Estimates for ideal, clean interfaces

Ta3Al2C(100)/rubidium bromide (100) interface | ML-r2SCAN+rVV10 (remark: this method failed a lab check: work of separation) | work of separation 0.8 J m⁻²
manganese arsenide (10-10)/tetrapalladium sulfide (110) interface | ML-r2SCAN+rVV10 | work of separation 2.5 J m⁻²
aluminum phosphide (100)/hexagonal copper aluminum oxide (10-10) interface | ML-r2SCAN+rVV10 | work of separation 1.2 J m⁻²
Ba3As14(010)/boron(11-20) interface | ML-r2SCAN+rVV10 | work of separation 1.5 J m⁻²
I-4 Ni3P(110) on I4/mmm HfH2(101) | ML-r2SCAN+rVV10 | work of separation 2.9 J m⁻²
Fm-3m Rb2O(110) on R-3m AgScO2(01-12) | ML-r2SCAN+rVV10 | work of separation 1 J m⁻²
ruthenium aluminide (100)/ScRh3(110) interface | ML-r2SCAN+rVV10 | work of separation 4.6 J m⁻²
barium triselenide (100)/hexagonal cadmium selenide (10-10) interface | ML-r2SCAN+rVV10 | work of separation 0.7 J m⁻²